Surrogate-model predictions

When a hexagonal NbN (10-10)/PdTe2 (0001) stack is calculated with surrogate r2SCAN+rVV10, the ideal work of separation is 0.48 J m⁻².

We ran surrogate r2SCAN+rVV10 on a film of CuPd (110) on rhenium trioxide-type ReO3 (110) (remark: this method has passed no lab check, and failed one on pairs that react) and found that its ideal work of separation is 0.91 J m⁻².

We ran surrogate r2SCAN+rVV10 on Fd-3m PrMg2(100) on I4/mmm Gd2BiO2(001) and found that its ideal work of separation is 2.4 J m⁻².

When an InP (110)/Sr2Nb2O7 (010) stack is calculated with surrogate r2SCAN+rVV10, the ideal work of separation is 0.82 J m⁻².